# Output of a DFT surrogate for real and hypothetical materials

O4 Sn1 Ti1 [Cm], interstitial H atom; ML-r²SCAN with HSE06 band edges (remark: further charges may be stable); transition level above valence band (+1/0) 3.17 eV
hafnium titanate (HfTiO₄) [P1̄], interstitial H atom; ML-HSE06 (remark: further charges may be stable); transition level above valence band (+1/0) 3.89 eV
Cu4 P8 Si1 [I4₁/a], Se-on-P substitution; ML-HSE06 (remark: further charges may be stable); transition level above valence band (+1/0) 1.43 eV
Ba1 Cl1 O2 Sb1 [Cmcm], Se-on-Sb substitution; ML-r²SCAN with HSE06 band edges (remark: further charges may be stable); transition level above valence band (+1/0) 2.04 eV
Al2 In2 Mn2 S7 Se1 [P1̄], interstitial S; ML-DD-RSH-CAM (remark: further charges may be stable); transition level above valence band (+1/0) 0.92 eV
InVO4 [Cmcm], Ge on In's site; ML-HSE06 (remark: further charges may be stable); transition level above valence band (+1/0) 3.68 eV
As4 Be2 Si1 Sn1 [Aea2], As vacancy; ML-DD-RSH-CAM (remark: further charges may be stable); transition level above valence band (+1/0) 0.53 eV
yttrium pyrogermanate (Y₂Ge₂O₇) [P1̄], Ge vacancy; ML-HSE06 (remark: further charges may be stable); transition level above valence band (+1/0) 1.94 eV